Estimates for ideal, clean interfaces

When a Ti2GaN(0001)/disilicon dinitride oxide (110) stack is calculated with surrogate r²SCAN+rVV10 (remark: this method failed a lab check: work of separation), the work of separation is 3.01 J m-2.
We ran surrogate r²SCAN+rVV10 on a Cu3Au(100)/TiW(111) [bcc (111)] stack and found that its work of separation is 4.07 J m-2.
When a zirconium carbide (100)/BaAg5(10-10) stack is calculated with surrogate r²SCAN+rVV10, the work of separation is 1.41 J m-2.
We ran surrogate r²SCAN+rVV10 on I4/mmm NbPd3(101) on P-421m BaSe3(100) (remark: this method failed a lab check: work of separation) and found that its work of separation is 3.4 J m-2.
When an AgScSe2(10-12)/SmSI(0001) stack is calculated with surrogate r²SCAN+rVV10, the work of separation is 0.28 J m-2.
We ran surrogate r²SCAN+rVV10 on CrB-type tantalum monoboride (101) with an iridium(111) overlayer (remark: this method has passed no lab check, and failed one on pairs that react) and found that its work of separation is 5.15 J m-2.
When a rhodium(111)/cubic germanium telluride (100) stack is calculated with surrogate r²SCAN+rVV10 (remark: this method failed a lab check: work of separation), the work of separation is 2.44 J m-2.
When I4/m Ti5Se4(100) on Fm-3m ThO2(110) is calculated with surrogate r²SCAN+rVV10 (remark: this method failed a lab check: work of separation), the work of separation is 0.69 J m-2.
We ran surrogate r²SCAN+rVV10 on a Co2AlSi2(0001)/AuSn4(001) stack and found that its work of separation is 1.69 J m-2.
When a hafnium trisulfide (001)/AlInAs2(100) [zincblende (110)] stack is calculated with surrogate r²SCAN+rVV10, the work of separation is 0.22 J m-2.
We ran surrogate r²SCAN+rVV10 on an yttrium phosphide (100)/barium orthostannate (001) stack (remark: this method failed a lab check: work of separation) and found that its work of separation is 1.29 J m-2.
When scheelite-type calcium molybdate (001) with a CuZn(110) overlayer is calculated with surrogate r²SCAN+rVV10 (remark: this method failed a lab check: a work of adhesion's change between two substrates), the work of separation is 0.49 J m-2.
When an yttrium phosphate (100)/zirconium germanate (112) stack is calculated with surrogate r²SCAN+rVV10, the work of separation is 2.02 J m-2.
When R-3m PdCoO2(0001) on F-43m ZnS(111)A is calculated with surrogate r²SCAN+rVV10 (remark: this method failed a lab check: work of separation), the work of separation is 2.18 J m-2.
When a diplatinum silicide (101)/bismuth sulfide (100) stack is calculated with surrogate r²SCAN+rVV10 (remark: this method failed a lab check: work of separation), the work of separation is 0.78 J m-2.
We ran surrogate r²SCAN+rVV10 on CrB-type vanadium monoboride (111) with a platinum(001) overlayer (remark: this method has passed no lab check, and failed one on pairs that react) and found that its work of separation is 4.92 J m-2.
We ran surrogate r²SCAN+rVV10 on a Zr3Al3C5(0001)/β-Co(111) stack and found that its work of separation is 3.44 J m-2.
When R-3m PtCoO2(01-12) on P63/mmc Ti2InN(10-10) is calculated with surrogate r²SCAN+rVV10, the work of separation is 2.26 J m-2.
When a nickel subsulfide (10-11)/dimolybdenum carbide (101) stack is calculated with surrogate r²SCAN+rVV10, the work of separation is 2.63 J m-2.
We ran surrogate r²SCAN+rVV10 on I4/mmm WSi2(001) on Fd-3m ScNi2(111) and found that its work of separation is 4.46 J m-2.
We ran surrogate r²SCAN+rVV10 on tungsten carbide-type molybdenum monocarbide (10−10) with a lead(111) overlayer (remark: this method has passed no lab check, and failed one on pairs that react) and found that its work of separation is 1.61 J m-2.
We ran surrogate r²SCAN+rVV10 on P63/mmc Ti2GaN(10-11) on C2/m Ga4GeO8(201) (remark: this method failed a lab check: work of separation) and found that its work of separation is 3.05 J m-2.
We ran surrogate r²SCAN+rVV10 on a molybdenum(100)/titanium monoboride (210) stack and found that its work of separation is 5.53 J m-2.
We ran surrogate r²SCAN+rVV10 on a Ni3Sn4(001)/sodium(111) stack and found that its work of separation is 1.06 J m-2.